{"formula": "Al5As3Se3", "sg": "Pmm2", "case": "nitrogen on the selenium site (N_Se)", "xc": "ML-r2SCAN with HSE06 band edges", "remark": "further charges may be stable", "acceptor ionization energy (0/-) [eV]": 0.4}
{"formula": "MgGa2SiAs4", "sg": "I-42m", "case": "C on As's site", "xc": "ML-r2SCAN with HSE06 band edges", "remark": "further charges may be stable", "acceptor ionization energy (0/-) [eV]": 0.0}
{"formula": "Mg4SeO3", "sg": "P-43m", "case": "antisite selenium on the magnesium sublattice (Se_Mg)", "xc": "ML-DD-RSH-CAM", "remark": "further charges may be stable", "acceptor ionization energy (0/-) [eV]": 3.7}
{"formula": "Ge3N4 (germanium(IV) nitride)", "sg": "P63/m", "case": "antisite nitrogen on the germanium sublattice (N_Ge)", "xc": "ML-HSE06", "remark": "further charges may be stable", "acceptor ionization energy (0/-) [eV]": 1.9}
{"formula": "AlSiAsGe", "sg": "I212121", "case": "carbon on the arsenic site (C_As)", "xc": "ML-r2SCAN with HSE06 band edges", "remark": "further charges may be stable", "acceptor ionization energy (0/-) [eV]": 0.0}
{"formula": "Mo2SeS3", "sg": "P3m1", "case": "La on Mo's site", "xc": "ML-HSE06", "remark": "further charges may be stable", "acceptor ionization energy (0/-) [eV]": 0.2}
{"formula": "CaGa2As2", "sg": "R-3m", "case": "molybdenum on the arsenic site (Mo_As)", "xc": "ML-r2SCAN with HSE06 band edges", "remark": "further charges may be stable", "acceptor ionization energy (0/-) [eV]": 0.1}
{"formula": "Ca3SeO6", "sg": "Pmc21", "case": "nitrogen on the oxygen site (N_O)", "xc": "ML-r2SCAN with HSE06 band edges", "remark": "further charges may be stable", "acceptor ionization energy (0/-) [eV]": 2.4}
{"formula": "Li2MgGeTe3S", "sg": "Cm", "case": "lithium monovacancy (V_Li)", "xc": "ML-HSE06", "remark": "further charges may be stable", "acceptor ionization energy (0/-) [eV]": 0.3}
{"formula": "Rb2Ba2SbP", "sg": "Cmm2", "case": "antimony monovacancy (V_Sb)", "xc": "ML-r2SCAN with HSE06 band edges", "remark": "further charges may be stable", "acceptor ionization energy (0/-) [eV]": 1.7}
{"formula": "Sr3LaScN4", "sg": "P-1", "case": "selenium on the lanthanum site (Se_La)", "xc": "ML-HSE06", "remark": "further charges may be stable", "acceptor ionization energy (0/-) [eV]": 1.3}
{"formula": "Y2O2S (yttrium oxysulphide)", "sg": "P-3m1", "case": "calcium on the yttrium site (Ca_Y)", "xc": "ML-HSE06", "remark": "further charges may be stable", "acceptor ionization energy (0/-) [eV]": 0.3}
{"formula": "alpha-copper(I) tetrachloroaluminate", "case": "sulfur on the chlorine site (S_Cl)", "xc": "ML-DD-RSH-CAM", "remark": "further charges may be stable", "acceptor ionization energy (0/-) [eV]": 4.1}
{"formula": "AgInSiS4", "sg": "I-4", "case": "antisite indium on the silicon sublattice (In_Si)", "xc": "ML-HSE06", "remark": "further charges may be stable", "acceptor ionization energy (0/-) [eV]": 0.5}
{"formula": "BaP8", "sg": "P-1", "case": "germanium on the phosphorus site (Ge_P)", "xc": "ML-DD-RSH-CAM", "remark": "further charges may be stable", "acceptor ionization energy (0/-) [eV]": 0.4}
{"formula": "Na7Zn7FeSn7Sb7P2", "sg": "Pmc21", "case": "C on Sb's site", "xc": "ML-HSE06", "remark": "further charges may be stable", "acceptor ionization energy (0/-) [eV]": 0.0}
{"formula": "AlP (aluminium phosphide)", "sg": "F-43m", "case": "magnesium on the aluminum site (Mg_Al)", "xc": "ML-HSE06", "remark": "further charges may be stable", "acceptor ionization energy (0/-) [eV]": 0.2}
{"formula": "InAl4P5", "sg": "Imm2", "case": "magnesium on the indium site (Mg_In)", "xc": "ML-r2SCAN+rVV10 with HSE06 band edges", "remark": "further charges may be stable", "acceptor ionization energy (0/-) [eV]": 0.1}
{"formula": "LiFe2Se3", "sg": "P-3m1", "case": "N on Se's site", "xc": "ML-HSE06", "remark": "further charges may be stable", "acceptor ionization energy (0/-) [eV]": 0.3}
{"formula": "TeO3", "sg": "R-3c", "case": "Sb on Te's site", "xc": "ML-HSE06", "remark": "further charges may be stable", "acceptor ionization energy (0/-) [eV]": 0.8}
{"formula": "CdAlON", "sg": "Pmc21", "case": "N on O's site", "xc": "ML-r2SCAN with HSE06 band edges", "remark": "further charges may be stable", "acceptor ionization energy (0/-) [eV]": 1.1}
{"formula": "Sr2Be10Zn3Pd5O25", "sg": "Cmc21", "case": "zinc monovacancy (V_Zn)", "xc": "ML-HSE06", "remark": "further charges may be stable", "acceptor ionization energy (0/-) [eV]": 0.9}
{"formula": "InAl3P4", "sg": "P-43m", "case": "P vacancy", "xc": "ML-r2SCAN with HSE06 band edges", "remark": "further charges may be stable", "acceptor ionization energy (0/-) [eV]": 1.7}
{"formula": "BaBiSbO6", "sg": "P-31c", "case": "potassium on the barium site (K_Ba)", "xc": "ML-DD-RSH-CAM", "remark": "further charges may be stable", "acceptor ionization energy (0/-) [eV]": 2.2}